Predictions of a model fitted to DFT for possibly hypothetical materials (not first-principles results):

## Mg3(VO)2(NO4)4 [Fmm2]
ML-HSE06 results
predicted E_gap: 4.13 eV

## K2ZrSi2O7 [I-4m2]
ML-HSE06 results
predicted E_gap: 6.31 eV

## ZnIrB4C16N16 [C2/m]
ML-HSE06 results
predicted E_gap: 2.72 eV

## BSiS3 [R-3]
ML-HSE06 with spin-orbit coupling results
predicted E_gap: 3.03 eV

## FeY6Ge [P-6m2]
ML-HSE06 results
predicted E_gap: 0.00 eV

## Nd6Dy4Ti10O35 [Pca21]
ML-HSE06 results
remark: 4f levels left out
predicted E_gap: 4.33 eV

## ZnSnMo2O6 [R3]
ML-HSE06 results
predicted E_gap: 1.88 eV

## Zn2GaGePS3 [P21]
ML-HSE06 results
predicted E_gap: 2.10 eV

## C7H6FPO4 [Pc]
ML-HSE06 results
predicted E_gap: 5.13 eV

## ScInCr4Se8 [F-43m]
ML-HSE06 results
predicted E_gap: 0.00 eV

## MoFeS4 [Ibam]
ML-HSE06 results
predicted E_gap: 1.29 eV

## BaSrSiF8 [P-1]
ML-HSE06 results
predicted E_gap: 9.55 eV

## MgGa6SnTe8Se4 [P1]
ML-HSE06 results
predicted E_gap: 1.57 eV

## Mn2ZnIn2Po6 [P-3m1]
ML-DD-r²SCANH with spin-orbit coupling results
predicted E_gap: 0.24 eV

## In7Ga5S18 [Cm]
ML-HSE06 results
predicted E_gap: 2.23 eV

## RbNaCdO2 [C2/c]
an ML model of an optimally tuned hybrid with spin-orbit coupling results
predicted E_gap: 3.49 eV

## NaFeHoS3 [P21/m]
ML-HSE06 results
remark: 4f levels left out
predicted E_gap: 1.79 eV

## RbNa7(C2O4)4 [P1]
ML-HSE06 results
predicted E_gap: 5.20 eV

## KSrVO4 [Pnma]
ML-DD-r²SCANH with spin-orbit coupling results
predicted E_gap: 7.23 eV

## As6F13 [P-1]
ML-HSE06 results
predicted E_gap: 3.26 eV

## Ru5Au3Zr4O12 [C2/m]
ML-HSE06 results
predicted E_gap: 0.00 eV

## C6H8N2O3 [P-1]
ML-DD-r²SCANH with spin-orbit coupling results
predicted E_gap: 5.68 eV

## Na2LiSe4 [Im-3m]
ML-HSE06 results
predicted E_gap: 0.00 eV

## Nd5CdTe4 [I4/m]
ML-HSE06 results
remark: 4f levels left out
predicted E_gap: 0.00 eV